Learned estimates of DFT results for possibly hypothetical materials (not first-principles results).

We ran ML-r2SCAN+rVV10 on bilayer ZrNI (remark: this method failed a lab check) and found that its interfacial work of separation is 0.261 J m-2.